Estimates, from a fitted model

# ML-estimated bandgap [eV]; ML-estimated Debye temperature [K]; ML-estimated formation energy [eV/atom]; ML-estimated atomic volume [Å^3]; ML-estimated thermal conductivity [W/(m K)]
Fe<sub>3</sub>Lu<sub>6</sub>Nd<sub>2</sub>Yb<sub>2</sub>Se<sub>18</sub>: 0.9 220 -1.66 24.2 1.09
AlInHg<sub>3</sub>O<sub>6</sub>: 2.5 240 -1.44 13.97 2.96
SnBaB<sub>2</sub>O<sub>6</sub>: 4.7 410 -2.68 12.63 4.69
Mg<sub>0.35</sub>Mn<sub>0.65</sub>SiN<sub>2</sub>: 3.7 740 -1.17 10.78 8.8
Cd4S5Hg: 1.8 200 -0.66 25.1 2.47
CdGeAsP: 1.2 280 -0.15 23.4 4.43
Ba<sub>0.27</sub>Sr<sub>0.73</sub>MoO<sub>4</sub>: 4.5 330 -2.67 15.03 3.03
Ca<sub>5</sub>Si<sub>1.4</sub>Sn<sub>0.6</sub>N<sub>6</sub>: 2.9 500 -1.21 14.64 3.16